Estimated by a model fitted to DFT

crystal, method, remark, work of separation [J/m²]
rhombohedral Sb2Te2Se(0001) on cubic SrF2(111), ML-predicted r²SCAN+rVV10, -, 0.25
tetragonal Zr5Te4(110) on tetragonal Bi2OS2(001), ML-predicted r²SCAN+rVV10, this method failed a lab check: work of separation, 0.66
orthorhombic Ir2Si(100) on tetragonal K2MgH4(001), ML-predicted r²SCAN+rVV10, this method failed a lab check: work of separation, 1.7
Pm-3m HoRh(110) on R-3c Al2O3(01-12), ML-predicted r²SCAN+rVV10, this method failed a lab check: work of separation, 1.97
cubic ZrRh3(111) on delafossite PtCoO2(0001), ML-predicted r²SCAN+rVV10, -, 6.15
hexagonal SrPd5(0001) on cubic Laves phase NdMg2(111), ML-predicted r²SCAN+rVV10, -, 3.82
tetragonal Pt3Ge(112) on cubic ScPd3(110), ML-predicted r²SCAN+rVV10, -, 3.59
cubic PrH2(110) on cubic SrTiO3(110), ML-predicted r²SCAN+rVV10, this method failed a lab check: work of separation, 2.01
Fm-3m HfB12(100) on Pm-3m AuZn(110), ML-predicted r²SCAN+rVV10, -, 2.2
hexagonal Ti2InN(0001) on cubic Laves phase YRh2(111), ML-predicted r²SCAN+rVV10, -, 3.75
Ni(111) on TaSi2(10−11) (C40 structure), ML-predicted r²SCAN+rVV10, "this method has passed no lab check, and failed one on pairs that react", 4.19
Ce(001)/molybdenum disilicide-type MoSi2(001) interface, ML-predicted r²SCAN+rVV10, "this method has passed no lab check, and failed one on pairs that react", 3.4
face-centered cubic Ag(100) on trigonal CaZn2As2(0001), ML-predicted r²SCAN+rVV10, this method failed a lab check: work of separation, 1.29
hexagonal C(0001) on rhombohedral CuAlO2(01-12), ML-predicted r²SCAN+rVV10, this method failed a lab check: work of separation, 0.36
anti-ThCr2Si2-type Gd2BiO2(001) on cubic ZrN(100), ML-predicted r²SCAN+rVV10, -, 1.83
P6222 TaGe2(10-10) on P63/mcm Hf5Al3N(10-10), ML-predicted r²SCAN+rVV10, -, 3.01
hexagonal WC(10-10) on trigonal CaMg2As2(10-11), ML-predicted r²SCAN+rVV10, this method failed a lab check: work of separation, 1.04
hexagonal Mg(10-11) on cubic GaAs(100), ML-predicted r²SCAN+rVV10, this method failed a lab check: work of separation, 1.32
Tl(0001)/monazite-type LaPO4(001) interface, ML-predicted r²SCAN+rVV10, this method failed a lab check: a work of adhesion's change between two substrates, 0.45
R-3m Sr2NI(0001) on P-3m1 MgI2(0001), ML-predicted r²SCAN+rVV10, -, 0.16
tetragonal PdHg(101) on zircon-type HfSiO4(100), ML-predicted r²SCAN+rVV10, this method failed a lab check: work of separation, 0.58
tetragonal TiAl3(001) on cubic Cu3Au(111), ML-predicted r²SCAN+rVV10, -, 3.25
orthorhombic Ag2BaSnSe4(001) on cubic Cs2PtCl6(100), ML-predicted r²SCAN+rVV10, -, 0.28
trigonal Ti2O(10-10) on tetragonal VNi3(001), ML-predicted r²SCAN+rVV10, -, 5.33
orthorhombic Pd3Te2(010) on α-Ga(001), ML-predicted r²SCAN+rVV10, -, 1.89
In(101) on TiSi2(001) (C54 structure), ML-predicted r²SCAN+rVV10, "this method has passed no lab check, and failed one on pairs that react", 1.67
cubic LaMg(110) on cubic LaRu2(100), ML-predicted r²SCAN+rVV10, -, 2.66
orthorhombic Sb2S3(101) on NaCl-type LiH(100), ML-predicted r²SCAN+rVV10, -, 0.38
SiC(110) (F-43m) on orthorhombic GeS(100), ML-predicted r²SCAN+rVV10, -, 1.95
P42/mnm IrO2(110) on I4/mcm Hf2Si(101), ML-predicted r²SCAN+rVV10, -, 4.92
sillenite-type Bi12GeO20(100) on tetragonal Ca4Sb2O(001), ML-predicted r²SCAN+rVV10, -, 1.08
D03 Fe3Si(111) on TiSi2(021) (Cmcm), ML-predicted r²SCAN+rVV10, -, 4.05